Estimated by a model fitted to DFT

crystal	method	remark	result
rhombohedral PtCoO$_2$(01$\bar{1}$2) on tetragonal zinc tin arsenide (110)	ML-estimated r2SCAN+rVV10	this method failed a lab check: work of separation	interface separation energy 1.49 J m⁻²
tantalum nitride (10$\bar{1}$0) [P$\bar{6}$m2] on monoclinic AlGa$_3$N$_4$(010) [wurtzite (11-20)]	ML-estimated r2SCAN+rVV10	this method failed a lab check: work of separation	interface separation energy 1.14 J m⁻²
cubic PtAl(100) on orthorhombic barium bromide (100)	ML-estimated r2SCAN+rVV10	this method failed a lab check: work of separation	interface separation energy 0.56 J m⁻²
tetragonal AlInAs$_2$(001) [zincblende (100)] on cubic aluminum arsenide (100)	ML-estimated r2SCAN+rVV10	-	interface separation energy 1.39 J m⁻²
Cmcm ZrSi(111) on P63/mmc WSe2(0001)	ML-estimated r2SCAN+rVV10	this method failed a lab check: work of separation	interface separation energy 0.47 J m⁻²
cubic sodium oxide (110) on cubic zinc sulfide (100)	ML-estimated r2SCAN+rVV10	-	interface separation energy 1.18 J m⁻²
orthorhombic CaTi$_2$O$_4$(001) on tetragonal pentavanadium trisilicide (100)	ML-estimated r2SCAN+rVV10	-	interface separation energy 2.47 J m⁻²
tetragonal NbGa$_3$(101) on orthorhombic dinickel germanide (001)	ML-estimated r2SCAN+rVV10	-	interface separation energy 3.51 J m⁻²
rhombohedral calcium cyanamide (01$\bar{1}$2) on cubic ErNiSb(110)	ML-estimated r2SCAN+rVV10	-	interface separation energy 0.83 J m⁻²
cubic Sr$_3$SnO(110) on tetragonal platinum(II) sulfide (101)	ML-estimated r2SCAN+rVV10	this method failed a lab check: work of separation	interface separation energy 1.71 J m⁻²
Pm-3m NbRh3(100) on P212121 As2O5(100)	ML-estimated r2SCAN+rVV10	this method failed a lab check: work of separation	interface separation energy 3.1 J m⁻²
thallium(0001)/pentamolybdenum trisilicide (101) (W5Si3 type)	ML-estimated r2SCAN+rVV10	this method has passed no lab check, and failed one on pairs that react	work of interfacial separation per unit area 1.74 J m⁻²
cubic FeCo(110) on tetragonal dizirconium silicide (001)	ML-estimated r2SCAN+rVV10	-	interface separation energy 4.05 J m⁻²
cubic PrCd(100) on tetragonal copper zinc germanium selenide (101)	ML-estimated r2SCAN+rVV10	this method failed a lab check: work of separation	interface separation energy 3.06 J m⁻²
cubic YPd$_3$(100) on tetragonal strontium disulfide (112)	ML-estimated r2SCAN+rVV10	this method failed a lab check: work of separation	interface separation energy 1.98 J m⁻²
cubic yttrium dodecaboride (111) on hexagonal titanium aluminum carbide 312 (0001)	ML-estimated r2SCAN+rVV10	-	interface separation energy 8.23 J m⁻²